Surrogate-model predictions for possibly hypothetical materials.

Formula  Symmetry  Method  Result
BiCr3O8  P4_332  ML-r2SCAN+U  hole density of states mass 8 m_e
Na4Zn(NH2)6  P-1  ML-DFT (r2SCAN)  Poisson ratio 0.29